# Predictions of a model fitted to DFT for possibly hypothetical materials (not calculations)

Calculations on Ca3Pd2Ge3 (space group P63/mmc) with ML-r²SCAN yield a quasi-static Q_LSPR (−ε1/ε2) at 633 nm of 0.06.

With ML-r²SCAN, we obtain for Al12La5 (space group C2/m) a quasi-static Q_LSPR (−ε1/ε2) at 633 nm of 0.09.

With ML-r²SCAN, we obtain for InIr2Zn (space group Fm-3m) a quasi-static Q_LSPR (−ε1/ε2) at 633 nm of 0.03.

Calculations on Pt2Al2Ca (space group P4/mbm) with ML-r²SCAN yield a quasi-static Q_LSPR (−ε1/ε2) at 633 nm of 0.56.

With ML-r²SCAN, we obtain for Ca2La7MgPo10Pt4 (space group Cccm) a quasi-static Q_LSPR (−ε1/ε2) at 633 nm of 0.00.

With ML-r²SCAN, we obtain for AuZnRu (space group P2_1/m) a quasi-static Q_LSPR (−ε1/ε2) at 633 nm of 0.19.

With ML-r²SCAN, we obtain for Zr4CN2 (space group Cmcm) a quasi-static Q_LSPR (−ε1/ε2) at 633 nm of 0.14.

With ML-r²SCAN, we obtain for MoTi4N3 (space group Pm-3m) a quasi-static Q_LSPR (−ε1/ε2) at 633 nm of 0.29.